Estimates from a network trained on simulations for real and hypothetical materials (not first-principles results).

Calculations on Mg₂Si(110) on top of BeS(110) with ML-r2SCAN+rVV10 with HSE06 band edges yield an E_v(Mg₂Si) - E_v(BeS) of 2.46 eV.
With ML-r2SCAN+rVV10 with HSE06 band edges, we obtain for Mo₂B(211)/LaAsTe(001) (remark: this method failed a lab check) an electron injection barrier of 0.02 eV.
Calculations on AlB₃O₁₀Sr₄(100) surface in P2₁/c, monoclinic (from the bulk band edges) with ML-DFT (r2SCAN) yield an ionization energy of 5.70 eV.
With ML-DFT (r2SCAN), we obtain for Co₃FeMn₂₄Pd₄ in P6/mmm, hexagonal a formation enthalpy of -0.09 eV/atom.
With ML-DFT (r2SCAN), we obtain for Sr3Er2Co9OsPd6 in Cmm2 a shear modulus μ of 39.5 GPa.
Calculations on AgI(110) on top of MgI₂(0001) with ML-r2SCAN+rVV10 with HSE06 band edges yield an E_v(AgI) - E_v(MgI₂) of 0.72 eV.
Calculations on the (10-11) surface of LaCeGeI2 in P3m1 with ML-r2SCAN+rVV10 yield a surface energy per unit area of 0.42 J/m^2.
With ML-DFT (r2SCAN), we obtain for In₂O₃-SnO₂-SiO₂ glass (39.9 mol% In₂O₃ and 5.6 mol% SiO₂, balance SnO₂) (remark: a learned potential made the glass) an ε_s of 15.2.